Surrogate-model predictions

## monoclinic HfO2, calcium substitutional on hafnium paired with an arsenic substitutional on oxygen
ML-HSE06 results
binding energy (positive if they attract) (As_O(+5) + Ca_Hf(0) → As_O–Ca_Hf(+5)): 3.04 eV

## α-quartz SiO2 (P3_221), sodium at an interstitial site paired with copper at an interstitial site
ML-estimated HSE06 results
binding energy (positive if they attract) (Cu_i(+2) + Na_i(+1) → Cu_i–Na_i(+3)): -1.44 eV

## zinc-blende GaAs (F-43m), C on As's site next to Ga on As's site
surrogate HSE06 results
binding energy (positive if they attract) (C_As(-1) + Ga_As(-2) → C_As–Ga_As(-3)): -0.47 eV

## cubic Sc2O3, tellurium substitutional on oxygen paired with a carbon substitutional on scandium
ML-estimated HSE06 results
remark: shallow levels aren't counted
transition level above valence band (-1/-3): 4.71 eV

## C (Fd-3m), interstitial C next to interstitial Mn
estimated HSE06 results
remark: shallow levels aren't counted
transition level above valence band (0/-1): 4.21 eV

## zinc-blende SiGe, platinum substitutional on germanium paired with an oxygen substitutional on germanium, ordered mixed crystal
ML-HSE06 results
remark: shallow levels aren't counted
transition level above valence band (0/-1): 0.74 eV

## monoclinic Ga2O3, lithium at an interstitial site paired with the gallium self-interstitial
ML-HSE06 results
binding energy (positive if they attract) (Ga_i(+1) + Li_i(+1) → Ga_i–Li_i(+2)): -0.13 eV

## diamond cubic Si (Fd-3m), silicon self-interstitial paired with cobalt at an interstitial site
surrogate HSE06 results
binding energy (positive if they attract) (Fermi level at mid-gap): 0.87 eV

## ZnO (P6_3mc), migration of the palladium interstitial, wurtzite, q = +2
ML-predicted r²SCAN results
migration barrier: 0.93 eV

## zinc-blende InP (F-43m), copper at an interstitial site paired with a copper substitutional on indium
ML-predicted HSE06 results
remark: shallow levels aren't counted
transition level above valence band (0/-1): 0.21 eV

## hexagonal GeO2, hafnium substitutional on germanium paired with a beryllium substitutional on germanium
ML-predicted HSE06 results
binding energy (positive if they attract) (Be_Ge(-1) + Hf_Ge(0) → Be_Ge–Hf_Ge(-1)): 0.56 eV

## 2H-WSe2 (P63/mmc), Sr on W's site next to Sr on W's site
estimated HSE06 results
remark: shallow levels aren't counted
transition level below conduction band (-2/-3): 0.08 eV

## 4H-SiC (P63mc), F on Si's site next to interstitial vanadium (V, which isn't a vacancy)
ML-predicted HSE06 results
remark: shallow levels aren't counted
transition level above valence band (+3/+2): 0.3 eV

## zinc-blende AlAs (F-43m), C on As's site next to Fe on Al's site
ML-predicted HSE06 results
binding energy (positive if they attract) (C_As(-1) + Fe_Al(0) → C_As–Fe_Al(-1)): 0.08 eV

## HfZrO4 (Pc), La on Hf's site next to S on O's site, an ordered alloy
estimated HSE06 results
binding energy (positive if they attract) (between neutral defects): 1.36 eV

## TiO2 (P4_2/mnm), migration of the phosphorus interstitial, rutile, q = +3
surrogate HSE06 results
migration barrier: 1.44 eV

## m-ZrO2, phosphorus substitutional on oxygen paired with a fluorine substitutional on oxygen
ML-predicted HSE06 results
remark: shallow levels aren't counted
transition level above valence band (+3/+2): 2.31 eV

## bixbyite In2O3, vacancy on the indium sublattice paired with a calcium substitutional on indium
ML-HSE06 results
binding energy (positive if they attract) (between neutral defects): 1.42 eV

## 2H-MoS2, tin substitutional on molybdenum paired with a calcium substitutional on molybdenum
ML-predicted HSE06 results
binding energy (positive if they attract) (Ca_Mo(0) + Sn_Mo(0) → Ca_Mo–Sn_Mo(0)): 0.78 eV

## wurtzite GaN (P63mc), B on Ga's site next to Ti on Ga's site
estimated HSE06 results
binding energy (positive if they attract) (B_Ga(0) + Ti_Ga(+1) → B_Ga–Ti_Ga(+1)): 0.09 eV

## ZnSe (F-43m), Si migration by the vacancy mechanism, zinc-blende, on Se's site, paired with a vacancy of Se, charge 0
estimated HSE06 results
migration barrier: 1.91 eV

## hexagonal La2O3, iron at an interstitial site paired with a chlorine substitutional on oxygen
ML-HSE06 results
binding energy (positive if they attract) (Cl_O(+1) + Fe_i(+4) → Cl_O–Fe_i(+5)): -0.25 eV

## W (Im-3m), vacancy-assisted diffusion of substitutional fluorine on tungsten sites, bcc
estimated r²SCAN results
migration barrier: 1.5 eV

## BN (P6_3/mmc), vacancy-assisted diffusion of substitutional bromine on nitrogen sites, hexagonal, q = +1
estimated r²SCAN results
migration barrier: 5.68 eV